About these data: all values are estimated by a machine-learned model of the named method and are neither calculated nor measured. Some random noise has been added.

In the ML-predicted HSE06 description of interstitial Pd and Br substituting for S side by side in bulk 2H-WS2, the pair binding strength (energy by which the neutral pair lies below its separate neutral constituents) is 0.1 eV.
Density functional theory with ML-predicted HSE06 puts the pair dissociation energy (energy needed to split the neutral pair into isolated neutral defects) for substitutional Ba on the Hf site and Br occupying one O site in adjacent positions in the HfO2 (P21/c) lattice at about 4.4 eV.
In the ML-predicted HSE06 description of one Mo atom in place of a host B atom and the Cu interstitial on neighbouring sites in BAs (remark: all defects neutral), the binding energy is 2.4 eV.
For an extra Al atom between lattice sites and the O_i defect in adjacent positions in the Cu2O lattice, ML-predicted HSE06 gives the binding energy (cost of moving the two defects far apart, all species neutral) as about 3.4 eV.
If you need the neutral complex binding energy for a defect pair in rutile TiO2 with Pt at an interstitial site next to the Pt-on-Ti substitution, ML-predicted HSE06 gives 2.42 eV.
What does ML-predicted HSE06 give for the pairwise binding energy of As substituting for O and the Sb_Be substitutional defect on neighbouring sites in wurtzite BeO (remark: all defects neutral)? about 6.50 eV.
